Estimated by a model fitted to DFT

[ML-r2SCAN+rVV10] V₂C (110) (Pbcn) on a ZnSe₂ (110) (Pa3̄) substrate (remark: this method failed a lab check: work of separation): W_sep = 3.8 J/m^2
[ML-r2SCAN+rVV10] In (101) (I4/mmm) on a KLaS₂ (0001) (R3̄m) substrate (remark: this method failed a lab check: work of separation): W_sep = 0.25 J/m^2
[ML-r2SCAN+rVV10] Fd-3m YPt2(111) on F-43m InSb(111)A (remark: this method failed a lab check: work of separation): W_sep = 2.18 J/m^2
[ML-r2SCAN+rVV10] Zr (0001) (P6₃/mmc) on a Ga₂Se₃ (010) (Cc) substrate (remark: this method failed a lab check: work of separation): W_sep = 2.45 J/m^2
[ML-r2SCAN+rVV10] P63/mmc Os(10-11) on R-3c AlF3(0001) (remark: this method failed a lab check: work of separation): W_sep = 0.54 J/m^2
[ML-r2SCAN+rVV10] Na (100) (Im3̄m) on a Fe₂B (101) (I4/mcm) substrate: W_sep = 1.17 J/m^2
[ML-r2SCAN+rVV10] CaF₂ (111) (Fm3̄m) on a BaPdS₂ (010) (Cmcm) substrate: W_sep = 0.43 J/m^2
[ML-r2SCAN+rVV10] PdCoO₂ (011̄2) (R3̄m) on a ZnSiO₃ (110) (C2/c) substrate (remark: this method failed a lab check: work of separation): W_sep = 0.99 J/m^2
[ML-r2SCAN+rVV10] Cu₃Al (100) (Pmmn) on a TiSi₂ (111) (Fddd) substrate: W_sep = 2.5 J/m^2
[ML-r2SCAN+rVV10] Cu₂ZnSnSe₄ (100) (I4̄) on a ThOSe (001) (P4/nmm) substrate: W_sep = 0.43 J/m^2
[ML-r2SCAN+rVV10] YNbO₄ (221̄) (C2/c) on an YCuS₂ (100) (Pnma) substrate: W_sep = 1.11 J/m^2
[ML-r2SCAN+rVV10] P-3m1 BaMg2Sb2(0001) on C2/m HgCdO2(11-1): W_sep = 1.18 J/m^2
[ML-r2SCAN+rVV10] Nb₅N₆ (0001) (P6₃/mcm) on a RuTe₂ (111) (Pa3̄) substrate (remark: this method failed a lab check: work of separation): W_sep = 2.17 J/m^2
[ML-r2SCAN+rVV10] P-62m Pd2Si(10-10) on I4/mmm NbGa3(101): W_sep = 3.12 J/m^2
[ML-r2SCAN+rVV10] FeNi₃ (100) (Pm3̄m) on a VIr₃ (100) (Pm3̄m) substrate: W_sep = 5.87 J/m^2
[ML-r2SCAN+rVV10] WB₂ (0001) (P6₃/mmc) on a ZrMo₂ (111) (Fd3̄m) substrate: W_sep = 6.44 J/m^2
[ML-r2SCAN+rVV10] Fm-3m Cu(111) on F-43m BeTe(110) (remark: this method failed a lab check: work of separation): W_sep = 1.14 J/m^2
[ML-r2SCAN+rVV10] Re (0001) (P6₃/mmc) on a Hf₃Al₃C₅ (0001) (P6₃/mmc) substrate: W_sep = 3.74 J/m^2
[ML-r2SCAN+rVV10] ZrGe₂ (001) (Cmcm) on a RbErS₂ (101̄4) (R3̄m) substrate (remark: this method failed a lab check: work of separation): W_sep = 0.66 J/m^2
[ML-r2SCAN+rVV10] V₆Si₅ (010) (Ibam) on a SiO₂ (001) (P4₁2₁2) substrate (remark: this method failed a lab check: work of separation): W_sep = 2.31 J/m^2
[ML-r2SCAN+rVV10] RbN₃ (001) (I4/mcm) on a RuSb₂ (010) (Pnnm) substrate: W_sep = 0.67 J/m^2
[ML-r2SCAN+rVV10] Ni₂Ge (100) (Pnma) on a Bi₄Ge₃O₁₂ (100) (I4̄3d) substrate (remark: this method failed a lab check: work of separation): W_sep = 1.14 J/m^2
[ML-r2SCAN+rVV10] Ti₃Al (202̄1) (P6₃/mmc) on a Mg (0001) (P6₃/mmc) substrate: W_sep = 2.42 J/m^2
[ML-r2SCAN+rVV10] P6/mmm LaCu2(10-11) on Pnnm FeAs2(001) (remark: this method failed a lab check: work of separation): W_sep = 2.67 J/m^2